crystal; symmetry; method; result
ZnSiAs2; I-42d; ML-DFT (r2SCAN); effective mass of a hole (m*h) 0.35 m0
LaNi3O6; C2/m; ML-r2SCAN+U; effective mass of a hole (m*h) 2.79 m0
NaCaScF6; P-31c; ML-DFT (r2SCAN); effective mass of a hole (m*h) 19.0 m0
FrHBrCl; C2/m; ML-r2SCAN+rVV10; effective mass of a hole (m*h) 2.81 m0
RbSnPPbS5; Pnma; ML-r2SCAN+rVV10; effective mass of a hole (m*h) 1.58 m0
RhSbS; Pca21; ML-HSE06 with spin-orbit coupling where it matters, averaged at 300 K, over all directions; HSE06 mean hole effective mass mh* 0.53 m0
Na2Ca(SO4)2·4H2O; P21/c; ML-DFT (r2SCAN); effective mass of a hole (m*h) 25.6 m0
Pb2O2(CN2); P63/mmc; ML-DFT (r2SCAN); effective mass of a hole (m*h) 1.10 m0